Estimates for ideal, clean interfaces

surrogate r²SCAN+rVV10 predicts that P6/mmm ThIr5(0001) on P63/mmc Tb(0001) has a work of separation of 5.55 J/m².

surrogate r²SCAN+rVV10 gives Sr(10-11) [P63/mmc] on a CuGaSe2(101) [I-42d] substrate (remark: this method failed a lab check: work of separation) a work of separation of 1.86 J/m².

surrogate r²SCAN+rVV10 predicts that RbCl(110) [Fm-3m] on a Mg2Si(110) [Fm-3m] substrate has a work of separation of 0.59 J/m².

surrogate r²SCAN+rVV10 gives TaN(10-10) [P-6m2] on a ScNiBi(110) [F-43m] substrate (remark: this method failed a lab check: work of separation) a work of separation of 1.44 J/m².

surrogate r²SCAN+rVV10 gives Hf2Te(001) [C2/m] on a BN(100) [F-43m] substrate (remark: this method failed a lab check: work of separation) a work of separation of 2.13 J/m².

surrogate r²SCAN+rVV10 gives CaS(100) [Fm-3m] on a MgSe2(100) [Pa-3] substrate a work of separation of 0.38 J/m².

surrogate r²SCAN+rVV10 gives C(110) [Fd-3m] on a GaN(11-20) [P63mc] substrate a work of separation of 2.44 J/m².

surrogate r²SCAN+rVV10 gives I4/mcm Ta2Ni(211) on Fm-3m Ca(100) a work of separation of 2.23 J/m².

surrogate r²SCAN+rVV10 gives NbP(001) [I41md] on an AgBr(100) [Fm-3m] substrate (remark: this method failed a lab check: work of separation) a work of separation of 2.01 J/m².

surrogate r²SCAN+rVV10 predicts that P-3m1 Er2O2Se(01-11) on I4/mmm Rb2HgO2(001) has a work of separation of 0.26 J/m².

surrogate r²SCAN+rVV10 gives Fm-3m Co2MnSi(110) on Fm-3m Al(110) a work of separation of 3.47 J/m².

surrogate r²SCAN+rVV10 gives CoB(110) [Pnma] on a SnO(001) [P4/nmm] substrate (remark: this method failed a lab check: work of separation) a work of separation of 1.82 J/m².